Values estimated by a neural network (not first-principles results):

compound; space group; system; theory; remark; result
Zr3Y2Te3O15; C222, #21; -; ML-r²SCAN0; -; static k value 18.8
Hf5ScLi13N12; P6_3cm, #185; -; ML-hybrid DFT (HSE06); -; estimated band gap 2.86 eV
CdCu2GeSe3S; Cm, #8; P_Ge; ML-r²SCAN with HSE06 band edges; further charges may be stable; (+1/0) level relative to the valence band maximum 1.00 eV
black As; -; Au at infinite dilution; ML-r²SCAN+rVV10; -; enthalpy of solution from the pure element 0.69 eV